Surrogate-model predictions

Q: What does ML-r²SCAN+rVV10 give for a film of Mo3Ge (100) (Pm-3n) on SiO2 (110) (I-42d) (remark: this method failed a lab check: work of separation)?
A: The work of separation is 2.9 J/m².

Q: What does ML-r²SCAN+rVV10 give for a film of NdSe (100) (Fm-3m) on CuAl (001) (C2/m)?
A: The work of separation is 1.8 J/m².

Task: estimate the ML-r²SCAN+rVV10 result for Ni (001)/WO2 (111) (remark: this method has passed no lab check, and failed one on pairs that react).
Answer: work of separation 2.4 J/m²

Q: What does ML-r²SCAN+rVV10 give for a film of TmIn3 (100) (Pm-3m) on AuSn (0001) (P6_3/mmc)?
A: The work of separation is 2.3 J/m².

Q: What does ML-r²SCAN+rVV10 give for P-6m2 WC(10-10) on Fm-3m KCl(100) (remark: this method failed a lab check: work of separation)?
A: The work of separation is 0.4 J/m².

Q: What does ML-r²SCAN+rVV10 give for a film of VN (100) (Fm-3m) on SnTe (110) (Fm-3m) (remark: this method failed a lab check: work of separation)?
A: The work of separation is 0.7 J/m².

Q: What does ML-r²SCAN+rVV10 give for a film of MoC (10-11) (P-6m2) on Ir2P (110) (Fm-3m)?
A: The work of separation is 4.2 J/m².

Task: estimate the ML-r²SCAN+rVV10 result for a film of Cs2PtCl6 (100) (Fm-3m) on BeSe (100) (F-43m).
Answer: work of separation 0.4 J/m²

Task: estimate the ML-r²SCAN+rVV10 result for W(110) on OsO2(101) (rutile structure) (remark: this method has passed no lab check, and failed one on pairs that react).
Answer: work of separation 4.5 J/m²

Q: What does ML-r²SCAN+rVV10 give for Sr (111)/Ta-terminated tungsten carbide-type TaN (10−11) (remark: this method has passed no lab check, and failed one on pairs that react)?
A: The work of separation is 2 J/m².

Task: estimate the ML-r²SCAN+rVV10 result for a film of Ge2ON2 (100) (Cmc2_1) on BaZnO2 (0001) (P3_121).
Answer: work of separation 2.1 J/m²

Task: estimate the ML-r²SCAN+rVV10 result for a film of Cu3Sn (001) (Pmmn) on Ti3InN (100) (Pm-3m).
Answer: work of separation 2.5 J/m²